ML estimates for possibly hypothetical materials (not calculations)

We ran ML-r2SCAN+rVV10 on Sc5Ga2P(105) (space group I4/mcm) and found that its surface energy is 1.55 J/m^2. When Y4AlGa8 (space group P1) is calculated with ML-r²SCAN, the formation energy is -0.64 eV atom⁻¹. When NaHgAs (space group P6_3/mmc) is calculated with ML-r2SCAN+rVV10, the formation energy is -0.31 eV atom⁻¹. When the Ca0.5Ba0.5TiO3/KSb0.5Ta0.5O3 heterojunction, pseudomorphic on SrTiO3(001) is calculated with an ML model of a dielectric-dependent hybrid + spin-orbit coupling (remark: this method failed a lab check), the valence band offset E_v(Ba0.5Ca0.5TiO3) − E_v(KTa0.5Sb0.5O3) is 0.88 eV. We ran ML-r²SCAN on NbPd7 (space group Fm-3m) and found that its predicted E_g is 0.00 eV. When HfVAl (space group R3m) is calculated with ML-PBEsol + spin-orbit coupling, the room-temperature resistivity is 120 μΩ-cm. When K2SiAs2S6 (space group P-3) is calculated with ML-r2SCAN+rVV10 (remark: without LO-TO splitting), the maximum zone-center phonon frequency (no LO-TO splitting) is 506 1/cm. When the I impurity in Cu at T = 750 K is calculated with ML-r²SCAN, the ΔG_seg at grain boundaries is -1.27 eV. When Ba3AlB2N5 (space group C2/c) is calculated with ML-r²SCAN, the K_0 is 71 GPa. When SrUO2(SeO3)2 (space group P-1) is calculated with ML-r²SCAN, the average LTC at 300 K excluding isotope scattering, from r2SCAN Boltzmann transport calculations is 1.35 W/(m K). When Ca2Zn2In (space group Cmmm) is calculated with ML-r²SCAN, the intraband plasma frequency is 5.52 eV. We ran ML-r²SCAN on Rb4Mg3F10 (space group Ccce) and found that its electron effective mass is 0.52 m₀. When ScInS3(110) (space group Cmc2_1) (from the bulk band edges) is calculated with ML-r²SCAN, the ionization potential is 6.29 eV. When H2SeO4(100) (space group P2_1/c) is calculated with ML-r2SCAN+rVV10, the ionization potential is 8.69 eV. When amorphous As65Y15Ta11Ti9 oxide is calculated with ML-r²SCAN (remark: a learned potential made the glass), the predicted electronic gap counting tail states is 3.31 eV. We ran ML-r2SCAN+rVV10 with HSE06 band edges on an indium (110) contact to strontium selenide (100), lattice match 2 (remark: this method failed a lab check) and found that its n-type barrier height is 1.12 eV. We ran ML-OFR2 on ScAl2Zn2Bi (space group P6_3/mmc) and found that its formation energy is -0.17 eV atom⁻¹. We ran ML-r2SCAN with HSE06 band edges on Zn_P in HgP2 (space group P4_32_12) (at the defect's most favorable μ limit) (remark: further charges may be stable) and found that its ΔH_f (E_F = E_VBM + E_g/2) is 1.59 eV. When TiTeF8 (space group I-4) is calculated with ML-G0W0 with spin-orbit coupling, the predicted E_g is 7.23 eV. We ran ML-r²SCAN on Y2VWO4 (space group I4/m) and found that its predicted E_g is 0.00 eV. When CuSiO3 (space group R-3) is calculated with ML-HSE06, the ion-clamped dielectric constant is 2.67. When NaMnCl4(010) (space group C2/c) is calculated with ML-r2SCAN+rVV10, the surface energy is 0.19 J/m^2. When the calcium zirconate (001)–calcium (111) interface is calculated with ML-r2SCAN+rVV10 (remark: this method failed a lab check), the work of separation W_sep is 1.21 J/m^2. We ran ML-r²SCAN on BaMgSiSe4 (space group P2_1/c) and found that its K_0 is 30.3 GPa. When V_H in C15H13Cl2NOS (space group P-1) is calculated with ML-r2SCAN+rVV10 with HSE06 band edges (remark: further charges may be stable), the transition level ε(+1/0) measured from the VBM is 0.85 eV. When Ag5Hf2F13(011) (space group P-1) is calculated with an ML model of the study of adsorption in HSE06 (starting from r2SCAN+rVV10's structures), the energy of adsorption of CO from the Heyd–Scuseria–Ernzerhof (HSE06) functional is -0.72 eV. When tantalum borate (110) deposited on In4Sn3O12 (001) is calculated with ML-r2SCAN+rVV10 (remark: this method failed a lab check), the work of separation W_sep is 1.49 J/m^2. We ran ML-r2SCAN with HSE06 band edges on indium phosphide (001) contacted by ScSn2 (remark: this method failed a lab check) and found that its n-type barrier height is 0.02 eV. We ran ML-r²SCAN on Fe8Sr(3-1-21) (space group R-3) and found that its work function Φ is 3.13 eV. When 4H-SiC (000-1) contacted by cobalt is calculated with ML-r2SCAN with HSE06 band edges (remark: this method failed a lab check), the n-type barrier height is 1.35 eV. We ran ML-r2SCAN+rVV10 on iridium (111) deposited on RuGa2 (001) (remark: this method failed a lab check) and found that its work of separation W_sep is 4.63 J/m^2. When Ba2InZrO5F (space group P4mm) is calculated with ML-HSE06, the predicted E_g is 4.39 eV.